Estimates, from a fitted model

Columns: ML-estimated atomic volume Ω [Å³ per atom]; ML-estimated θ_D [kelvin]; ML-estimated thermal conductivity [W m⁻¹ K⁻¹]; ML-estimated highest Raman-active frequency [cm⁻¹]
Ba2SrCaSb2O = 31 220 0.87 281
In16H26ZnF12B2O3 = 13.8 190 1.06 2209
ScFe$_2$Sn = 15.5 390 10.5 271
TlZrCuO$_3$ = 14.8 280 1.48 660
MoH$_5$C$_6$O$_3$Cl$_3$ = 13.8 240 2.29 3317
Ta$_{0.9}$Nb$_{0.1}$Cr$_2$ = 14.1 420 25.2 414
C2/m Li2HfS3 = 17.7 320 1.93 383
FeBIr$_3$ = 12.3 300 10.2 502
ErPd0.3Pt0.7Sb = 23 260 2.14 179
Sr$_4$ScWO$_8$ (P2/m, No. 10) = 14.3 420 1.94 746
Ga$_2$HgPSe$_2$ = 24 220 1.12 377
SnBiLaS$_4$ = 25 240 0.69 317
Mn$_4$BiRu$_3$O$_{12}$ = 11.0 440 2.95 665
CdCr0.4Bi1.6Se4 = 27 180 0.71 213
H$_7$As$_2$AuCNO$_8$ = 10.9 250 1.14 2884
W$_2$GaCo = 14.0 310 23.1 262
NaTe$_2$O$_6$ = 13.0 380 3.73 834
Rb$_4$Mg$_3$F$_{10}$ = 14.9 410 2.90 457
Ca3Gd3B5O15 = 11.5 500 3.76 1232
Ti$_3$Pt$_2$O = 13.8 340 3.31 447
BrCF$_3$Se = 19.6 150 1.06 1244
YMg$_5$ = 25 350 28.9 289
Na$_4$Te$_3$PbO = 29 160 0.72 407
K4Li2TiPd4O13 = 13.9 330 2.27 705